Throughout this document, values are a machine-learned model's estimates of what the named functional would produce, not calculations or measurements. Some random noise has been added.

System: interstitial Pd located at the Si(100)/YGe (CrB type) boundary (remark: an idealized interface); functional: ML-r²SCAN; best-site segregation energy (interface minus semiconductor interior): about -1.8 eV.
The ML-HSE prediction for the binding energy of the complex for neutral pair from neutral constituents (energy released on pairing) of a ruthenium substitutional paired with an arsenic substitutional in Si-I is 1.7 eV.
Method: ML-HSE; property: pairing energy (energy released on pairing) for neutral defects; structure: a complex of a Mn interstitial and substitutional P in α-germanium; value: 0.8 eV.
Within ML-HSE, the complex binding energy (neutral pair from neutral constituents, > 0 is attractive) for a complex of Au replacing Si and an interstitial Pd atom (Au_Si–Pdᵢ) in zinc-blende SiGe (alloy in an ordered configuration) comes to 1.37 eV.
Within the ML-HSE approximation, the binding energy (positive if they attract) (between neutral defects) for the Mo-Au pair (Mo_{i}–Au_{i}) in diamond cubic Si (Fd-3m, #227) takes the value 1.0 eV.
The ML-r2SCAN+rVV10 functional places the film-substrate work of separation (including relaxation, with the impurity remaining on the surface where it is more stable) for the Ru(0001)/CuAl2-structured Ni2B(101) boundary decorated with H at 0.30 monolayer coverage (remark: this method has passed no lab check, and failed one on pairs that react) at about 4.4 J/m2.
Checked the ML-HSE interstitial detachment energy (cost of moving the added interstitial far from the cluster, all species neutral) for the complex formed when the Ta_i defect joins the Sn2V cluster in diamond-cubic Ge and got about 2.3 eV.
The value we adopt for the ML-HSE association energy for neutral defects (> 0 is attractive) of a complex of oxygen-site hydrogen and oxygen-site sulfur in α-SnO is 0.87 eV.
We report the ML-HSE binding energy of the added interstitial for the complex formed when an extra Nb atom between lattice sites joins a dopant-vacancy complex of composition Sn2V in α-germanium (remark: all defects neutral) as about 2.5 eV.
The ML-HSE functional places the neutral-pair binding energy (positive when the pair is more stable than its separate neutral parts) for the Cl-on-S substitution with an adsorbed vanadium atom as its nearest neighbour in ML WS2 at 3.3 eV.
In ML-r²SCAN, the dopant segregation energy (best interface site relative to the semiconductor interior, negative if the interface is preferred) associated with B at an interstitial site in the interfacial region of a-Sc0.8Y0.2O1.5/Si(100) (remark: an idealized interface; a learned potential made the glass) is about -1.4 eV.
ML-HSE puts the association energy for neutral defects (positive = bound) for the O_i-Na_i complex in wurtzite BeO at 5.09 eV.
For one B atom in an interstitial position added to a cluster of three Mg substituted next to a vacancy in diamond cubic Si (Fd-3m, No. 227), the ML-HSE interstitial trapping energy (energy before capture minus energy after, neutral charge states throughout) is 2.7 eV.
System: a vanadium interstitial complexed with tin on a lattice site in Si; functional: ML-HSE; complex binding energy (neutral pair from neutral constituents, energy released on pairing): 0.5 eV.
The binding energy of the added interstitial that ML-HSE assigns to a dopant-vacancy complex of composition TeV in α-Ge after capturing an extra H atom between lattice sites (remark: all defects neutral) is 2.09 eV.
Based on ML-r2SCAN+rVV10, the relaxed interfacial work of separation for a film of Au(111) on monoclinic tungsten trioxide-structured WO3(001) with 12.0 H atoms per square nanometre at the interface (remark: this method failed a lab check: a work of adhesion's change between two substrates) is estimated at 0.43 J/m2.
The value we adopt for the ML-HSE binding energy (positive if they attract) (between neutral defects) of a gallium vacancy defect paired with a hydrogen-on-antimony substitution (Vac_Ga–H_Sb) in GaSb (gallium antimonide) is about 1.27 eV.
Note that the ML-r²SCAN segregation energy (minimum dopant energy over interface sites minus its energy within the semiconductor) for NbC on Si(100) with substitutional Se at the interface (remark: an idealized interface) is -1.8 eV.
